crystal	symmetry	functional	result
MgScReN<sub>4</sub>	P4<sub>1</sub>22, #91	ML-HSE	predicted band gap E<sub>g</sub> 2.68 eV
CeCd(PO<sub>4</sub>)<sub>2</sub>	I-4m2, #119	ML-r2SCAN and HSE06	clamped-ion dielectric permittivity ε(∞) 3.78
Mg<sub>2</sub>PtZn (001)	Pmmn, #59	ML-r²SCAN	γ<sub>surf</sub> 0.92 J m-2
La<sub>11</sub>P<sub>4</sub>Se<sub>4</sub>N<sub>2</sub>	R-3m, #166	ML-r²SCAN	shear modulus of elasticity 42.9 GPa